Approximate values from a learned model for materials that may not exist:

compound; space group; theory; valence-band separation E_v1 − E_v2 within the VBM spin channel [eV]
Ba5O10Os2; P6_3/mmc; ML-r²SCAN; 0.00
IrKMnO6; C2; ML-r²SCAN; 0.09
F12K4Mg3Mn; Im-3m; ML-r2SCAN+U; 0.01
Fe4LaO12Y3; R-3c; ML-r2SCAN+U; 0.03
CdCu3HgMg14O20; P6_3mc; ML-r2SCAN+U; 0.01
Br4I2NpTl2; I4/mmm; ML-r2SCAN+rVV10; 0.01
Br8CrMoNa2Rb; I222; ML-r2SCAN+U+rVV10; 0.04
LiPuH2Br8; P-1; ML-r2SCAN+rVV10; 0.04
C18H24CuN2O12; P-1; ML-r2SCAN+rVV10; 0.62
MnBO3; Cm; ML-r2SCAN+U; 0.60
F6MoZn; R-3; ML-r2SCAN+U; 0.00
Ba7Er4MgO44V12; P-1; ML-r2SCAN+U; 0.01
C26H22Cu3N8O10; P-1; ML-r2SCAN+rVV10; 0.10
F4KRu; P2_1/c; ML-r2SCAN+U; 0.00
B15CaGd2K7O30; R32; ML-r²SCAN; 0.02
Na4O6ScV; C2; ML-r2SCAN+U; 0.02